ML-r2SCAN with HSE06's shift gives non-crystalline Al–Te–Se (44 at.% Al, 42 at.% Te and 14 at.% Se) (remark: a learned potential made the glass; this method failed a lab check) a predicted optical gap E_opt from Tauc extrapolation of 1.78 eV.
ML-r2SCAN+U and HSE06 predicts that CrGe2NaO6 pyroxene has a static ε_r of 8.4.
ML-r2SCAN+rVV10 predicts that amorphous Si54Ca20B15Al11 oxynitride with 19% N (remark: a learned potential made the glass) has a mass density of 2.59 g cm⁻³.
ML-r2SCAN meta-GGA predicts that N32Sc24TiZr7 (#166) has a bulk resistivity at room temperature of 18.4 uOhm cm.